Surrogate-model predictions

| formula | symmetry | system | theory | result |
|---|---|---|---|---|
| rutile titanium dioxide | - | S substituting for O complexed with a vacancy on the O sublattice | ML-estimated DFT-HSE06 | pairing energy for S_O (q = 0) + V_O (q = +2) ⇌ (S_O–V_O) (q = +2) (positive means attraction) 0.46 eV |
| 4H-silicon carbide | P6_3mc, no. 186 | Pt substituting for C complexed with vanadium substituting for Si | surrogate DFT-HSE06 | pairing energy for Pt_C (q = +1) + vanadium_Si (q = 0) ⇌ (Pt_C–vanadium_Si) (q = +1) (positive means attraction) 1.71 eV |
| wurtzite AlN | P63mc | Ge on Al's site next to interstitial Al | estimated DFT-HSE06 | pairing energy for Ge_Al (q = -1) + Al_i (q = +1) ⇌ (Ge_Al–Al_i) (q = 0) (positive means attraction) 2.44 eV |
| hexagonal gallium nitride | - | Al substituting for Ga complexed with an interstitial C atom | ML-estimated DFT-HSE06 | pairing energy for Al_Ga (q = 0) + C_i (q = -1) ⇌ (Al_Ga–C_i) (q = -1) (positive means attraction) 0.25 eV |
| zinc-blende indium phosphide | F-43m, no. 216 | Mn substituting for In complexed with Si substituting for In | ML-estimated DFT-HSE06 | pairing energy for Fermi energy at the conduction band edge (positive means attraction) 0.3 eV |
| α-quartz silica | P3_221, no. 154 | Sr substituting for Si complexed with an interstitial Li atom | ML-predicted DFT-HSE06 | pairing energy for neutral pair from neutral constituents (positive means attraction) 7.1 eV |
| ordered Hf0.5Zr0.5O2 | Pc, no. 7 | Re substituting for Zr complexed with Sr substituting for Hf, compositionally ordered alloy | ML-predicted DFT-HSE06 | pairing energy for neutral pair from neutral constituents (positive means attraction) 4.93 eV |
| cubic yttria | Ia-3, no. 206 | N substituting for O complexed with Ti substituting for Y | ML-estimated DFT-HSE06 | pairing energy for neutral pair from neutral constituents (positive means attraction) 2.32 eV |
| zinc-blende gallium phosphide | F-43m, no. 216 | F substituting for P complexed with O substituting for P | surrogate DFT-HSE06 | pairing energy for F_P (q = +2) + O_P (q = +1) ⇌ (F_P–O_P) (q = +3) (positive means attraction) -0.19 eV |
| zinc-blende Si0.5Ge0.5 | F-43m, no. 216 | As substituting for Si complexed with an interstitial C atom, compositionally ordered alloy | surrogate DFT-HSE06 | pairing energy for neutral pair from neutral constituents (positive means attraction) 0.82 eV |
| α-Al2O3 | R-3c | interstitial Fe next to interstitial Li | ML-predicted DFT-HSE06 | pairing energy for Fe_i (q = +2) + Li_i (q = +1) ⇌ (Fe_i–Li_i) (q = +3) (positive means attraction) -0.55 eV |
| c-silicon | - | Pt at a substitutional site complexed with an interstitial Fe atom | ML-predicted DFT-HSE06 | pairing energy for neutral pair from neutral constituents (positive means attraction) 0.99 eV |
| diamond-cubic Ge | Fd-3m | S on Ge's site next to Te on Ge's site | estimated DFT-HSE06 | pairing energy for Fermi energy at the valence band edge (positive means attraction) 0.72 eV |
| zinc-blende gallium arsenide | F-43m, no. 216 | B substituting for Ga complexed with Ca substituting for Ga | ML-DFT-HSE06 | pairing energy for B_Ga (q = 0) + Ca_Ga (q = -1) ⇌ (B_Ga–Ca_Ga) (q = -1) (positive means attraction) 0.22 eV |
| zircon-type ZrSiO4 | - | Cu substituting for Si complexed with Nb substituting for Zr | surrogate DFT-HSE06 | pairing energy for Cu_Si (q = +1) + Nb_Zr (q = +1) ⇌ (Cu_Si–Nb_Zr) (q = +2) (positive means attraction) 0.05 eV |
| zinc-blende ZnS | - | Ag substituting for Zn complexed with an interstitial N atom | ML-estimated DFT-HSE06 | pairing energy for neutral pair from neutral constituents (positive means attraction) 1.15 eV |
| 2H-MoS2 | P63/mmc | Re on Mo's site next to Ti on Mo's site | ML-estimated DFT-HSE06 | pairing energy for Fermi energy at mid-gap (positive means attraction) 0.84 eV |
| monoclinic zirconium dioxide | P2_1/c, no. 14 | P substituting for Zr complexed with Zn substituting for Zr | ML-predicted DFT-HSE06 | pairing energy for P_Zr (q = -1) + Zn_Zr (q = -2) ⇌ (P_Zr–Zn_Zr) (q = -3) (positive means attraction) 0.21 eV |
| monoclinic hafnia | P2_1/c, no. 14 | Ta substituting for Hf complexed with an interstitial C atom | surrogate DFT-HSE06 | pairing energy for Ta_Hf (q = +1) + C_i (q = +2) ⇌ (Ta_Hf–C_i) (q = +3) (positive means attraction) -0.08 eV |
| beta-gallium(III) oxide | C2/m, no. 12 | Nb substituting for Ga complexed with Ta substituting for Ga | estimated DFT-HSE06 | pairing energy for Fermi energy at the conduction band edge (positive means attraction) 0.29 eV |
| β-Si3N4 | P63/m | O on N's site next to interstitial Cr | ML-estimated DFT-HSE06 | pairing energy for O_N (q = +1) + Cr_i (q = 0) ⇌ (O_N–Cr_i) (q = +1) (positive means attraction) 0.86 eV |
| boron nitride | F-43m, no. 216 | interstitial H atom complexed with an interstitial Ni atom | ML-DFT-HSE06 | pairing energy for H_i (q = +1) + Ni_i (q = 0) ⇌ (H_i–Ni_i) (q = +1) (positive means attraction) 1.39 eV |
| rhombohedral LaAlO3 | R-3c | Cu on La's site next to F on O's site | surrogate DFT-HSE06 | pairing energy for Cu_La (q = +1) + F_O (q = +1) ⇌ (Cu_La–F_O) (q = +2) (positive means attraction) 0.26 eV |
| Si2N2O | Cmc21 | B on Si's site next to interstitial Li | ML-DFT-HSE06 | pairing energy for B_Si (q = 0) + Li_i (q = +1) ⇌ (B_Si–Li_i) (q = +1) (positive means attraction) 0.54 eV |